Estimates, from a fitted model

For each compound: ML-estimated low-frequency dielectric constant; ML-estimated band gap [electron-volts]; ML-estimated atomic volume Ω [Å³]; ML-estimated modulus of compression [GPa]; ML-estimated hardness [gigapascals]
Nd2BaTe4 is 15.7, 1.4, 36.4, 39.3, 1.85
Pt2Tb2O7 (Fd-3m, no. 227) is 13.5, 1.9, 12.06, 217, 13.2
Hg2(H4MnO6)(H6MnO6)·2H2O is 8.2, 2.7, 9.54, 33.5, 1.44
arsenic trifluoride (AsF3) is 8.4, 6.2, 16.48, 9.1, 0.87
SrS4O13 is 6.7, 7.0, 13.81, 24.3, 2.18
CaSnGeO5 is 14.6, 4.4, 12.71, 112, 6.1
Sc2FeTe4 (Fd-3m) is 20.6, 0.53, 27.7, 46.8, 2.20
SmH5Ti2O8 (P212121, no. 19) is 18.3, 3.7, 9.73, 77, 4.76
Zn2SrGe2O7 is 9.1, 4.4, 14.12, 85, 5.2
Ni2Mg12Ge3O20 is 8.7, 4.9, 9.87, 163, 9.3
TaCsS3 is 30.2, 1.2, 27.7, 24.0, 1.45
CuTbP5O10 (Iba2, no. 45) is 6.9, 2.9, 13.66, 49.9, 7.2
Ca3Li4Si8O21 is 7.3, 7.7, 11.73, 82, 6.9
GaLiGeS4 is 8.0, 3.4, 21.6, 34.3, 3.44
Nb3LaSr3Se12 (R-3, no. 148) is 23.4, 1.2, 26.6, 43.1, 2.29
SrAs2O4 is 8.4, 4.0, 16.79, 35.4, 2.54